Learned estimates of DFT results:

At the ML-r2SCAN+rVV10 with HSE06 band edges level, the trigonal GeO<sub>2</sub>(10-10)/cubic BaO(100) heterointerface shows a valence band offset (GeO<sub>2</sub> relative to BaO) of -2.30 eV. At the ML-r²SCAN level, Ni<sub>13</sub>Y<sub>3</sub>B<sub>2</sub> [#191] shows a formation enthalpy of -0.40 eV/atom.